Machine-learning estimates (not first-principles results):

We ran ML-r2SCAN with hybrid band edges on an a-B0.6La0.4O0.91N0.39/4H-SiC stack (remark: a learned potential made the glass; this method failed a lab check) and found that its conduction band offset (B0.6La0.4O0.91N0.39 relative to 4H-SiC) is 1.17 eV.

When RbAl2TlSe4 (I4/mcm) is calculated with ML-r2SCAN+rVV10, the shear modulus is 15.7 GPa.

We ran ML-r2SCAN+rVV10 on the CuAu6Al2 (001) surface (Fmmm) and found that its work function Φ is 4.91 eV.

When YScPdAg (P4mm) is calculated with ML-DFT-r2SCAN, the plasma energy is 5.24 eV.

We ran ML-r2SCAN on a learned potential's paths on migration of the O vacancy in Zn3MoO6 (Pna21) (ion charge: 2, path: the easiest) and found that its migration energy barrier is 0.78 eV.

When Cs2DyPuSe4 (P2/m) is calculated with ML-r2SCAN+rVV10, the hole mass is 1.10 m0.

When HfRhPdGa (I-4m2) is calculated with ML-DFT-r2SCAN, the bulk modulus B_0 is 190 GPa.

We ran ML-r2SCAN+rVV10 on melt-quenched amorphous Zr0.67Lu0.19Y0.09La0.05O1.835 (remark: a learned potential made the glass) and found that its energy of formation is -3.73 eV per atom.

When Hf5Al2N3 (R-3m) is calculated with ML-DFT-r2SCAN, the ρ(300 K) is 38.7 μΩ-cm.

When SrLiScSe2S (Cmcm) is calculated with ML-DFT-r2SCAN, the static dielectric constant κ is 16.7.

We ran ML-DFT-r2SCAN on ThPb (I41/amd) and found that its plasma energy is 3.83 eV.

We ran an ML model of a dielectric-dependent hybrid + SOC on the junction between KNbO3 and AgTaO3, (001) orientation, at the in-plane lattice constant of LaScO3 (remark: this method failed a lab check) and found that its barrier height for electrons going from KNbO3 to AgTaO3 is 0.76 eV.

We ran ML-DFT-HSE06 on melt-quenched amorphous Si0.52Ta0.48O2.24 (remark: a learned potential made the glass) and found that its estimated E_g including tail states is 5.10 eV.

We ran ML-r2SCAN and PBEsol+U on Cr4Se3O3 (R3) and found that its high-frequency dielectric constant is 14.2.

When I4/m Ti4O5(100) on Fd-3m C(111) is calculated with ML-r2SCAN+rVV10 with HSE06 band edges (remark: this method failed a lab check), the electron barrier height is 4.18 eV.

We ran ML-r2SCAN and r2SCAN+rVV10 on C2H4N2O2 (P21/c) and found that its static dielectric constant κ is 4.38.

When Ti2CCl2/ML HfS2 is calculated with ML-r2SCAN+rVV10 with HSE06 band edges (remark: this method failed a lab check), the electron barrier height is 0.25 eV.

We ran ML-DFT-r2SCAN on K2ZrF6 (Cmcm) and found that its static dielectric constant κ is 8.5.

When NbNiIn (F-43m) is calculated with ML-DFT-HSE06, the high-frequency dielectric constant is 25.9.

We ran ML-DFT-r2SCAN on Y2PdZn (F-43m) and found that its ρ(300 K) is 42.9 μΩ-cm.

When Ge4BTe2As3 (I-42d) is calculated with ML-GW (G0W0@HSE06), the estimated band gap is 0.71 eV.

When a film of VMn on a-HfO2 is calculated with ML-DFT-r2SCAN (remark: a learned potential made the glass), the rigid work of separation is 3.25 J m-2.

We ran ML-r2SCAN+rVV10 on amorphous Ni63B27K10 oxide (remark: a learned potential made the glass) and found that its Young's modulus is 65 GPa.

We ran ML-DFT-r2SCAN on the (2-1-12) surface of Mg2La7 (P-31m) and found that its surface energy is 0.76 J m-2.

We ran ML-r2SCAN+rVV10 on the CsCr2SbTe5 (311) surface (Cm) and found that its surface energy is 0.39 J m-2.

We ran ML-r2SCAN+rVV10 on Rb2K2ZnSb2 (R-3m) and found that its hole mass is 2.39 m0.

We ran ML-DFT-r2SCAN on HfTi2S3 (Amm2) and found that its shear modulus is 103 GPa.

When Ba16PbPt7O24 (Amm2) is calculated with ML-DFT-r2SCAN, the static dielectric constant κ is 21.2.

We ran ML-r2SCAN+rVV10 with HSE06 band edges on R-3c RhF3(0001) on P4/nmm SrHBr(001) and found that its barrier height for holes going from RhF3 to SrHBr is -0.43 eV.

We ran ML-DFT-r2SCAN on the (001) surface of SrAgSbSe3 (P21/m) and found that its E_vac − E_VBM is 5.15 eV.

We ran an ML model of a learned potential on melt-quenched amorphous Mg0.57Si0.31Al0.12O1.37 and found that its density ρ is 2.76 g/cm³.

We ran ML-DFT-r2SCAN on Gd3La13O24 (C2) and found that its shear modulus is 46.9 GPa.